Task: estimate the ML-r²SCAN with spin–orbit coupling result for C14H10CdGa6S2 in P-1, no. 2.
Answer: conduction spin splitting 0.0 meV

Task: estimate the ML-r²SCAN with spin–orbit coupling result for ordered Ba0.75Sr0.25Zr0.75Ti0.25O3 in C2, no. 5.
Answer: conduction spin splitting 0.1 meV

Task: estimate the ML-r²SCAN with spin–orbit coupling result for TlHg2AlCl4 in P1, no. 1.
Answer: conduction spin splitting 80.8 meV

Task: estimate the ML-r²SCAN with spin–orbit coupling result for Ca2IrTaO6 in P21/c, no. 14.
Answer: conduction spin splitting 0.0 meV

Task: estimate the ML-r²SCAN with spin–orbit coupling result for In3GeBr5 in P212121, no. 19.
Answer: conduction spin splitting 26.6 meV

Task: estimate the ML-r²SCAN with spin–orbit coupling result for SrSnGe3O9 in P-6c2.
Answer: conduction spin splitting 0.0 meV

Task: estimate the ML-r²SCAN with spin–orbit coupling result for IrP2O6F2 in P-1.
Answer: conduction spin splitting 0.0 meV

Task: estimate the ML-r²SCAN with spin–orbit coupling result for Na2LiSbBr6 in R3.
Answer: conduction spin splitting 27.8 meV

Q: What does ML-r²SCAN with spin–orbit coupling give for GdNbO4 (gadolinium orthoniobate) in Pnc2, no. 30?
A: The conduction spin splitting is 19.5 meV.

Task: estimate the ML-r²SCAN with spin–orbit coupling result for Sr8Se3S3O8 in Cm, no. 8.
Answer: conduction spin splitting 0.0 meV

Q: What does ML-r²SCAN with spin–orbit coupling give for Rb3BeCl5 in I4/mcm, no. 140?
A: The conduction spin splitting is 0.0 meV.

Q: What does ML-r²SCAN with spin–orbit coupling give for PbAgI3 in C2/m, no. 12?
A: The conduction spin splitting is 0.0 meV.

Task: estimate the ML-r²SCAN with spin–orbit coupling result for MgBiVO5 in Pbca.
Answer: conduction spin splitting 0.0 meV

Task: estimate the ML-r²SCAN with spin–orbit coupling result for HgIn2S4 in I-42m.
Answer: conduction spin splitting 0.0 meV

Q: What does ML-r²SCAN with spin–orbit coupling give for KCO2 in P21/c, no. 14?
A: The conduction spin splitting is 0.0 meV.

Task: estimate the ML-r²SCAN with spin–orbit coupling result for AcHSe in P63/mmc, no. 194.
Answer: conduction spin splitting 0.0 meV

Task: estimate the ML-r²SCAN with spin–orbit coupling result for TlMoO4F in C2/m, no. 12.
Answer: conduction spin splitting 0.0 meV

Task: estimate the ML-r²SCAN with spin–orbit coupling result for Fr5Rb15As7H6F7 in Cm, no. 8.
Answer: conduction spin splitting 0.0 meV

Q: What does ML-r²SCAN with spin–orbit coupling give for NbVIr2Ge2 in Pm, no. 6?
A: The conduction spin splitting is 0.0 meV.

Q: What does ML-r²SCAN with spin–orbit coupling give for Rb3Ca2PaS6 in C2/m, no. 12?
A: The conduction spin splitting is 0.0 meV.

Task: estimate the ML-r²SCAN with spin–orbit coupling result for C20H28NiO6 in P-1, no. 2.
Answer: conduction spin splitting 0.0 meV

Task: estimate the ML-r²SCAN with spin–orbit coupling result for C10H24Br3ZnNi in P-1, no. 2.
Answer: conduction spin splitting 0.0 meV

Task: estimate the ML-r²SCAN with spin–orbit coupling result for RaAs2O6 in P-31m.
Answer: conduction spin splitting 0.0 meV

Task: estimate the ML-r²SCAN with spin–orbit coupling result for ordered Cs3CoSn0.5Ge0.5Br7 in Pnma, no. 62.
Answer: conduction spin splitting 0.0 meV

Q: What does ML-r²SCAN with spin–orbit coupling give for CaLiS2 in C2/m, no. 12?
A: The conduction spin splitting is 0.0 meV.

Task: estimate the ML-r²SCAN with spin–orbit coupling result for CsCaF3 in Pm-3m.
Answer: conduction spin splitting 0.0 meV

Q: What does ML-r²SCAN with spin–orbit coupling give for C3H7KN8B4 in P-1, no. 2?
A: The conduction spin splitting is 0.0 meV.

Q: What does ML-r²SCAN with spin–orbit coupling give for AgAlGe2O6 in C2/c, no. 15?
A: The conduction spin splitting is 0.0 meV.

Task: estimate the ML-r²SCAN with spin–orbit coupling result for Ag2PdClO2F in P1, no. 1.
Answer: conduction spin splitting 1.1 meV

Task: estimate the ML-r²SCAN with spin–orbit coupling result for Zn3Rb2Se6 in R3, no. 146.
Answer: conduction spin splitting 0.4 meV

Q: What does ML-r²SCAN with spin–orbit coupling give for CsGaSnS4 in P2/c, no. 13?
A: The conduction spin splitting is 0.0 meV.

Task: estimate the ML-r²SCAN with spin–orbit coupling result for CaTiO3 (calcium titanium oxide) in C2/c, no. 15.
Answer: conduction spin splitting 0.0 meV